{"formula": "AlCu–a-Al2O3 interface", "xc": "ML-DFT-r2SCAN", "remark": "a learned potential made the glass", "work per unit area to separate the interface without relaxation [J m⁻²]": 1.43}
{"formula": "Tc3Mo–a-SiO2 interface", "xc": "ML-DFT-r2SCAN", "remark": "a learned potential made the glass", "work per unit area to separate the interface without relaxation [J m⁻²]": 1.55}
{"formula": "crystalline W3Ru–a-ZrO2 interface", "xc": "ML-DFT-r2SCAN", "remark": "a learned potential made the glass", "work per unit area to separate the interface without relaxation [J m⁻²]": 3.07}
{"formula": "Zr3Co–a-ZrO2 interface", "xc": "ML-DFT-r2SCAN", "remark": "a learned potential made the glass", "work per unit area to separate the interface without relaxation [J m⁻²]": 3.92}
{"formula": "largely disordered Au3Ir on amorphous HfO2", "xc": "ML-DFT-r2SCAN", "remark": "a learned potential made the glass", "work per unit area to separate the interface without relaxation [J m⁻²]": 1.00}
{"formula": "Cd3Ni–a-ZrO2 interface", "xc": "ML-DFT-r2SCAN", "remark": "a learned potential made the glass", "work per unit area to separate the interface without relaxation [J m⁻²]": 0.56}
{"formula": "Fe3Bi–a-HfO2 interface", "xc": "ML-DFT-r2SCAN", "remark": "a learned potential made the glass", "work per unit area to separate the interface without relaxation [J m⁻²]": 0.24}
{"formula": "YSr–a-Al2O3 interface, with 4.5 O/nm² at the interface", "xc": "ML-DFT-r2SCAN", "remark": "a learned potential made the glass", "work per unit area to separate the interface without relaxation [J m⁻²]": 2.89}
{"formula": "Mg–a-Al2O3 interface", "xc": "ML-DFT-r2SCAN", "remark": "a learned potential made the glass", "work per unit area to separate the interface without relaxation [J m⁻²]": 1.51}
{"formula": "HfTa–a-SiO2 interface", "xc": "ML-DFT-r2SCAN", "remark": "a learned potential made the glass", "work per unit area to separate the interface without relaxation [J m⁻²]": 3.14}
{"formula": "RuMg–a-HfO2 interface, with 4.5 O/nm² at the interface", "xc": "ML-DFT-r2SCAN", "remark": "a learned potential made the glass", "work per unit area to separate the interface without relaxation [J m⁻²]": 3.61}
{"formula": "crystalline NbZrC2–a-ZrO2 interface, with 7 O/nm² at the interface", "xc": "ML-DFT-r2SCAN", "remark": "a learned potential made the glass", "work per unit area to separate the interface without relaxation [J m⁻²]": 2.98}
{"formula": "crystalline WZr–a-Al2O3 interface, with 4.5 O/nm² at the interface", "xc": "ML-DFT-r2SCAN", "remark": "a learned potential made the glass", "work per unit area to separate the interface without relaxation [J m⁻²]": 2.86}
{"formula": "Ti3Ru–a-HfSiO4 interface", "xc": "ML-DFT-r2SCAN", "remark": "a learned potential made the glass", "work per unit area to separate the interface without relaxation [J m⁻²]": 2.87}
{"formula": "Zr3Ni–a-HfO2 interface, with 7 O/nm² at the interface", "xc": "ML-DFT-r2SCAN", "remark": "a learned potential made the glass", "work per unit area to separate the interface without relaxation [J m⁻²]": 3.42}
{"formula": "CuRe–a-ZrO2 interface, with 2 O/nm² at the interface", "xc": "ML-DFT-r2SCAN", "remark": "a learned potential made the glass", "work per unit area to separate the interface without relaxation [J m⁻²]": 2.34}
{"formula": "crystalline Ba3LaN4–a-ZrO2 interface", "xc": "ML-DFT-r2SCAN", "remark": "a learned potential made the glass", "work per unit area to separate the interface without relaxation [J m⁻²]": 2.57}
{"formula": "crystalline Zr3WN4–a-SiO2 interface", "xc": "ML-DFT-r2SCAN", "remark": "a learned potential made the glass", "work per unit area to separate the interface without relaxation [J m⁻²]": 0.76}
{"formula": "HfNi on amorphous HfO2 with 4.5 O/nm² between them", "xc": "ML-DFT-r2SCAN", "remark": "a learned potential made the glass", "work per unit area to separate the interface without relaxation [J m⁻²]": 4.04}
{"formula": "AuRu–a-ZrO2 interface", "xc": "ML-DFT-r2SCAN", "remark": "a learned potential made the glass", "work per unit area to separate the interface without relaxation [J m⁻²]": 0.64}
{"formula": "La3Fe–a-SiO2 interface", "xc": "ML-DFT-r2SCAN", "remark": "a learned potential made the glass", "work per unit area to separate the interface without relaxation [J m⁻²]": 2.58}
{"formula": "Mn3Bi–a-HfO2 interface", "xc": "ML-DFT-r2SCAN", "remark": "a learned potential made the glass", "work per unit area to separate the interface without relaxation [J m⁻²]": 0.41}
{"formula": "BaNi–a-HfO2 interface", "xc": "ML-DFT-r2SCAN", "remark": "a learned potential made the glass", "work per unit area to separate the interface without relaxation [J m⁻²]": 2.15}
{"formula": "largely disordered Sc3V–a-HfSiO4 interface", "xc": "ML-DFT-r2SCAN", "remark": "a learned potential made the glass", "work per unit area to separate the interface without relaxation [J m⁻²]": 3.88}